A fitted model's guesses for known or invented materials (not calculations):

CaTiS₃ (calcium titanium sulfide) (P1), sulfur interstitial, under the most favorable growth conditions for the defect by ML-r2SCAN+rVV10 with HSE06 band edges (remark: further charges may be stable) => formation energy with Fermi level in mid gap 0.86 eV
BeSe (beryllium selenide) (R3m), platinum on the beryllium site by an ML model of the study of a defect (r2SCAN, against HSE06's band edges, with one trapped carrier's self-interaction removed) (remark: further charges may be stable) => defect's formation energy in mid-gap, under the growth that favours it 2.34 eV
CdAlSbS (R3m), Be on Al's site by an ML model of the study of a defect (r2SCAN+rVV10, against HSE06's band edges) (remark: further charges may be stable) => defect's formation energy in mid-gap, under the growth that favours it 1.26 eV
MgSO4 (Cmcm), interstitial H, in the growth that favours it most by ML-r2SCAN with HSE06 band edges (remark: further charges may be stable) => formation energy with Fermi level in mid gap 2.08 eV
B3SbO3 (C2/m), Zn on B's site, in the growth that favours it most by ML-r2SCAN with HSE06 band edges (remark: further charges may be stable) => formation energy with Fermi level in mid gap 1.49 eV
ordered AlP₀.₁₂₅As₀.₈₇₅ (F4̄3m), phosphorus on the arsenic site, under the most favorable growth conditions for the defect by ML-r2SCAN with HSE06 band edges (remark: further charges may be stable) => formation energy with Fermi level in mid gap 0.03 eV
Na₂CN₂ (disodium cyanamide) (I4/mmm), sodium monovacancy, under the most favorable growth conditions for the defect by ML-r2SCAN with HSE06 band edges (remark: further charges may be stable) => formation energy with Fermi level in mid gap 1.51 eV
ZnSiAs₂ (zinc silicon arsenide) (I4̄2d), lithium interstitial, under the most favorable growth conditions for the defect by ML-r2SCAN with HSE06 band edges (remark: further charges may be stable) => formation energy with Fermi level in mid gap 1.02 eV